All results below come from a machine-learned surrogate that estimates what the named method would give; none is a calculation or measurement. Some random noise has been added.

ML-HSE06 | Bi at a site normally held by Sb and Cl substituting for Sb side by side in GaSb | neutral binding energy (referenced to the two isolated neutral defects, positive if pairing is favoured) | 0.34 eV
For the neutral-state binding energy for F on the As sublattice immediately neighbouring O at a site normally held by As in GaAs, the ML-HSE06 value is 0.9 eV.
Entry for ZnTe (F-43m) with an interstitial Hf atom sitting right next to one Ga atom in place of a host Zn atom: ML-HSE06 binding energy (separated minus paired, all defects neutral) = about 0.6 eV.
The binding energy (drop in energy from two distant neutral defects to one neutral pair) obtained with ML-HSE06 for the first-neighbour pair formed by a single Ag interstitial and the W-on-Mo substitution in bulk 2H-MoS2 is 0.45 eV.
Here the binding energy (energy released when two neutral defects form a neutral pair) for the defect formed when a vacant Y site captures an extra C atom between lattice sites in bixbyite Y2O3 is given by ML-HSE06 as 6.6 eV.
The ML-HSE06 functional places the complex binding energy (sum of the two neutral formation energies minus that of the neutral pair) for Ni occupying one Si site directly beside Se occupying one O site in ZrSiO4 (I41/amd) at 2.48 eV.
If you need the neutral-pair binding energy (positive when the pair is more stable than its separate neutral parts) for one C atom in place of a host Se atom next to a single vanadium adatom in monolayer MoSe2, ML-HSE06 gives 2.23 eV.
The ML-HSE06 number for the binding energy (drop in energy from two distant neutral defects to one neutral pair) of rutile TiO2 containing the As_O substitutional defect and Br occupying one O site as nearest neighbours is about 1.9 eV.
ML-HSE06 puts the pair binding energy (neutral charge states, negative if unbound) for a pair of adjacent defects in monolayer MoSe2 comprising an adsorbed Co atom and a single Sc adatom at about 1.7 eV.
Note on an interstitial Na atom as a nearest neighbour of the H_S substitutional defect in ZnS (F-43m): pair binding energy (neutral charge states, negative if unbound) with ML-HSE06 is 2.4 eV.
Evaluating the pairing energy (isolated neutral defects minus neutral pair, positive if bound) for CaF2 with a single Te atom replacing F sitting right next to Se occupying one F site with ML-HSE06 gives 1.92 eV.
Density functional theory with ML-HSE06 puts the binding energy (separated minus paired, all defects neutral) for the Re_Ca substitutional defect and an interstitial Sc atom side by side in fluorite CaF2 at 1.6 eV.
ML-HSE06 predicts the pairing energy (isolated neutral defects minus neutral pair, positive if bound) for the 1NN complex of substitutional Mg on the W site with Al occupying one W site in bulk 2H-WSe2 to be 0.77 eV.
Going by ML-HSE06, the neutral-pair binding energy for one As atom in place of a host O atom directly beside Au at an interstitial site in Hf0.5Zr0.5O2 in hafnia's polar orthorhombic form, with Hf and Zr in alternate (001) planes should be 0.8 eV.
When a complex of interstitial Nb and a single Pd interstitial at nearest-neighbour separation in Si3N4 (P63/m) is treated with ML-HSE06, the neutral complex binding energy is 1.75 eV.
For reference, the ML-HSE06 pair stabilization energy (energy saved by combining two neutral defects into a neutral complex) for the Mo_i defect and substitutional Sb on the C site on neighbouring sites in SiC (F-43m) is 0.5 eV.
The short answer is that the ML-HSE06 binding energy for an extra Mn atom between lattice sites immediately neighbouring an interstitial Fe atom in ZrO2 (P21/c) (remark: all defects neutral) is 0.4 eV.
Q: What is the ML-HSE06 pair binding energy for the Hf adatom next to a single H atom replacing Se in monolayer MoSe2 (remark: all defects neutral)? A: 1.6 eV.
